Estimates, from a fitted model

Columns: ML-estimated dielectric constant; ML-estimated enthalpy of formation [eV/atom]; ML-estimated Debye temperature [K]
YbTiVO6: 19, -3.18, 457
SrTa$_{4}$S$_{11}$: 29, -1.21, 229
Na$_{0.96}$Ti$_{0.57}$Rh$_{1.43}$O$_{4}$: 15, -1.77, 423
SrSbNO$_{2}$: 14, -1.69, 311
NiSiO$_{3}$: 6.8, -2.38, 663
Ce$_{2}$H$_{8}$Se$_{3}$O$_{16}$: 7.6, -1.54, 321
ScBr$_{3}$ (R$\bar{3}$, rhombohedral): 7.4, -1.99, 167
Sr2ClF3: 7.6, -3.91, 338